Estimated by a model fitted to DFT

NaTmS₂ (10-14) (R-3m) grown on SrTiN₂ (001) (P4/nmm)
functional: ML-predicted r²SCAN+rVV10
work of separation per unit area: 1.34 J/m^2